Estimates, from a fitted model

Columns: ML-estimated hardness [gigapascals]; ML-estimated highest phonon frequency [meV]
Ti0.95Zr0.05C0.961 is 29.5 76.9
Fe₃B₄ is 15.9 112
Cu₃BiTe₃ is 1.67 22.2
Na4Ge23 is 3.74 35.1
EuHo₂NbO₇ is 10.0 102
YPtPd is 5.9 28.2
ZnSiSb₂ is 5.6 43.8
MgZr₅ is 1.97 30.0